Approximate values from a learned model for possibly hypothetical materials (not simulated directly):

We ran ML-r2SCAN+D3 on Ga₈₄Ge₁₃Sb₃ glass (at.%) (remark: a learned potential made the glass) and found that its estimated Eg (without band tails) is 1.7 eV.
When a dilute Mn solute in hexagonal Ru (P6₃/mmc, hexagonal) is calculated with ML-r²SCAN, the enthalpy of dissolution of the solute from its elemental form is 0.1 eV.
When rhombohedral Cs₂Al₂InS₄O₄ (R-3m, rhombohedral) is calculated with ML-r2SCAN+rVV10, the E_f is -1.9 eV per atom.
When rhombohedral Ga₄HfS₈ (R3m, rhombohedral) is calculated with ML-HSEsol, the low-frequency dielectric constant is 14.
When YZr2Pd9 (P4/mmm) is calculated with ML-r²SCAN, the E_f is -0.9 eV per atom.
When monoclinic Pd₆Zn₂Bi (C2/m, monoclinic) is calculated with ML-GGA-PBEsol, the E_f is -0.3 eV per atom.
When the Al₀.₈₁₂₅In₀.₁₈₇₅As/AlSb₀.₈₇₅As₀.₁₂₅ interface, strained to GaAs (001) is calculated with ML-HSE06+SOC (remark: this method failed a lab check), the conduction band offset (AlAs₀.₁₂₅Sb₀.₈₇₅ relative to In₀.₁₈₇₅Al₀.₈₁₂₅As) is -0.2 eV.
We ran ML-r2SCAN+rVV10 on tetragonal Sc₅SbSe₄ (I4/mmm, tetragonal) and found that its shear modulus is 46 GPa.